Output of a DFT surrogate for possibly hypothetical materials.

compound & space group & theory & ρ(300 K) [μΩ·cm] \\
\hline
Heusler AlPt2Sc & - & ML-r2SCAN & 23.7 \\
Au3In7Sc & #167 & ML-r2SCAN & 24.5 \\
AuCu2Sn4 & #166 & ML-PBEsol & 9.4 \\
Ba4BiSe2 & I41/amd & ML-r2SCAN & 123 \\
LaPd2 & P3m1 & ML-r2SCAN & 45.9 \\
AlCo2W & #123 & ML-r2SCAN & 11.2 \\
Sc5Si3N & P63/mcm & ML-r2SCAN & 109 \\
MoPaU & #164 & ML-r2SCAN & 41.8 \\
CoMn7 & #123 & ML-PBEsol & 39.7 \\
Mg3Zr4Pd7 & R3 & ML-r2SCAN & 72 \\
Ru7Ti & #187 & ML-r2SCAN & 26.0 \\
Hg2Mn2Si & #164 & ML-PBEsol & 29.9 \\
GeHfTe & #139 & ML-r2SCAN & 23.7 \\
Pt4Sc3Si4 & #71 & ML-r2SCAN & 54 \\
OPtSc2 & #166 & ML-PBEsol & 40.9 \\
Er2RhSi3 & #191 & ML-r2SCAN & 31.4 \\
Ca4In2S & #141 & ML-r2SCAN & 67 \\
HfMnC & P-62m & ML-PBEsol & 51 \\
TiNbC2 & P63/m & ML-PBEsol & 26.5 \\
B5Co3Ge & #189 & ML-PBEsol & 22.6 \\
AcCu3Hg4In4Na2 & #64 & ML-PBEsol & 29.7 \\
LiBa3PtO6 & P321 & ML-r2SCAN & 147 \\
MnReTe4 & #199 & ML-r2SCAN & 149 \\
AsSb5Zn & #123 & ML-r2SCAN & 26.3 \\